Rough figures, taken from calculations and perturbed at random

Formula & Space group & System & Functional & Remark & Result \\
\hline
monoclinic HfO₂ & - & carbon-fluorine pair (C_O–Fᵢ) & approximate HSE06 & the host may rearrange around C_O–F_i(-1); C_O–F_i can rearrange into a lower defect & transition level above valence band (-1/-3) 3.57 eV \\
Si2N2O & Cmc21 & B on Si's site next to B on Si's site & approximate HSE06 & the host may rearrange around B_Si–B_Si(+1); the host may rearrange around B_Si–B_Si(0) & transition level above valence band (+1/0) 1.17 eV \\
InP & - & silicon-tin pair (SiIn–SnIn) & approximate HSE06 & at or just beyond a band edge in HSE06 & transition level above valence band (+2/+1) 0.97 eV \\
AlN & - & missing nitrogen atom (VN) & approximate HSE06 & - & transition level above valence band (+1/0) 3.91 eV \\
cubic Y2O3 & Ia-3 & Hf on Y's site next to Si on Y's site & approximate HSE06 & - & transition level above valence band (-1/-2) 5.23 eV \\
GaAs & - & copper incorporated on the gallium sublattice (CuGa) & approximate HSE06 & - & transition level above valence band (0/-1) 0.24 eV \\
monoclinic ZrO₂ & P2₁/c & gallium-fluorine pair (Ga_Zr–Fᵢ) & approximate HSE06 & - & transition level above valence band (0/-2) 1.81 eV \\
α-SnO & - & yttrium-vacancy pair (YSn–VO) & approximate HSE06 & Y_Sn–v_O(+3) has rearranged away from the named sites; Y_Sn–v_O(+1) has rearranged away from the named sites & transition level above valence band (+3/+1) -0.08 eV \\
rhombohedral LaAlO₃ & R3̄c & hafnium-vacancy pair (HfAl–VAl) & approximate HSE06 & the host may rearrange around Hf_Al–v_Al(+2); the host may rearrange around Hf_Al–v_Al(+1) & transition level above valence band (+2/+1) 0.55 eV \\
3C-SiC & F-43m & B on Si's site next to B on Si's site & approximate HSE06 & - & transition level above valence band (0/-1) 0.89 eV \\
GaN & - & indium-lithium pair (InGa–LiGa) & approximate HSE06 & - & transition level above valence band (+1/0) 0.03 eV \\
HfSiO4 & I41/amd & F on O's site next to F on O's site & approximate HSE06 & F_O–F_O(0) has rearranged away from the named sites; the host may rearrange around F_O–F_O(0) & transition level above valence band (+2/0) 4.66 eV \\
HfZrO₄ & Pc & nitrogen-strontium pair (NO–SrHf), ordered alloy structure & approximate HSE06 & - & transition level above valence band (+2/+1) 1.52 eV \\
beta-Ga₂O₃ & - & nitrogen-titanium pair (NO–TiGa) & approximate HSE06 & at or just beyond a band edge in HSE06 & transition level above valence band (0/-1) 4.54 eV \\
alpha-Al₂O₃ & R3̄c & chlorine-vacancy pair (ClO–VO) & approximate HSE06 & - & transition level above valence band (+3/+2) 3.07 eV \\
2H-WSe₂ & - & vacancy-hydrogen pair (v_Se–Hᵢ) & approximate HSE06 & - & transition level above valence band (0/-1) 1.2 eV \\
InGaZnO₄ & P2/m & nitrogen-vacancy pair (NO–VZn), ordered alloy structure & approximate HSE06 & N_O–v_Zn(-3) can rearrange into a lower defect; N_O–v_Zn can rearrange into a lower defect; at or just beyond a band edge in HSE06 & transition level above valence band (-2/-3) 3.7 eV \\
ZnO & - & aluminum-nitrogen pair (AlZn–NO) & approximate HSE06 & - & transition level above valence band (+1/0) 0.8 eV \\
bixbyite In2O3 & Ia-3 & Mg on In's site next to interstitial F & approximate HSE06 & Mg_In–F_i can rearrange into a lower defect & transition level above valence band (-1/-2) 1.89 eV \\
alpha-quartz GeO₂ & - & yttrium-hydrogen pair (Y_Ge–Hᵢ) & approximate HSE06 & the host may rearrange around Y_Ge–H_i(+2) & transition level above valence band (+2/+1) 0.91 eV \\
AlAs & - & carbon-vacancy pair (CAs–VAs) & approximate HSE06 & - & transition level above valence band (0/-2) 2.34 eV \\